Estimates, from a fitted model

# ML-estimated Debye temperature [K]
Ho2Be17, 810
YbAsPt, 210
Te16Pt3Ta4, 160
ScGeSe3, 220
CuNiSb, 310
YbGe6, 280
SnSbPd5, 250
Ru4Zn3BaO12, 450
Rh15Dy2S15, 330
GeAlNi2, 330
Lu3Sn2P6Ru3, 310
SnCu4Er, 310
DyHO2, 400
Ti2YP2, 460
Cd2SiCl8, 170
SrDy2Co2P4, 340